# Surrogate-model predictions

ML-r2SCAN run on Be₃SeO₆ (R3̄, #148) finished: effective mass of a hole (m*h) = 4 m_0
ML-HSE06 with spin-orbit coupling where it matters, averaged at 300 K, over all directions run on YbXeN₂O₆F₄ (Cm, #8) finished: average hole effective mass (HSE06) = 10 m_0
ML-r2SCAN+rVV10 run on La₃Ag₃ZrSe₈ (R3̄m, #166) finished: effective mass of a hole (m*h) = 0.6 m_0
ML-r2SCAN run on MgZnSiTe₄ (I4̄, #82) finished: effective mass of a hole (m*h) = 0.7 m_0